Predictions of a model fitted to DFT for materials that may not exist (not first-principles results).

crystal & method & E$_c$ − E$_F$ at the interface [eV] \\
\hline
In(101) on Si3N4(10−10) (β-silicon nitride structure) & ML-r²SCAN+rVV10 with HSE06 band edges & 3.40 \\
interface between CuPd(110) and TeO$_2$(100) & ML-r²SCAN+rVV10 with HSE06 band edges & 1.93 \\
interface between Al(111) and Hf-ended SrHfO$_3$(010) & ML-r²SCAN+rVV10 with HSE06 band edges & 1.73 \\
interface between Pd(111) and ScN(001) & ML-r²SCAN+rVV10 with HSE06 band edges & 0.20 \\
interface between Rh(001) and Hf-ended SrHfO$_3$(101) & ML-r²SCAN+rVV10 with HSE06 band edges & 3.04 \\
interface between Ga(010) and LiF(001) & ML-r²SCAN+rVV10 with HSE06 band edges & 6.44 \\
interface between Na(110) and tetragonal zirconia-structured ZrO$_2$(001) & ML-r²SCAN+rVV10 with HSE06 band edges & 0.57 \\
interface between In(101) and BiOCl(001) & ML-r²SCAN+rVV10 with HSE06 band edges & -0.19 \\
Pt3Sn(111) on ZrO2(210) (polar orthorhombic hafnia structure) & ML-r²SCAN+rVV10 with HSE06 band edges & 2.63 \\
interface between CuAu(101) and KCl(110) & ML-r²SCAN+rVV10 with HSE06 band edges & 2.98 \\
interface between Cu(111) and LiTaO$_3$(10$\bar{1}$0) & ML-r²SCAN+rVV10 with HSE06 band edges & 1.46 \\
interface between Rh(001) and MgSiN$_2$(100) & ML-r²SCAN+rVV10 with HSE06 band edges & 3.45 \\
interface between Sn(100) and YOF(0001) & ML-r²SCAN+rVV10 with HSE06 band edges & 3.10 \\
interface between Pb(111) and MgWO$_4$($\bar{1}$11) & ML-r²SCAN+rVV10 with HSE06 band edges & 0.44 \\
interface between Al$_3$Sc(111) and CaSnO$_3$(001) & ML-r²SCAN+rVV10 with HSE06 band edges & 0.19 \\
interface between In(101) and Y$_2$Si$_2$O$_7$(111) & ML-r²SCAN+rVV10 with HSE06 band edges & 2.27 \\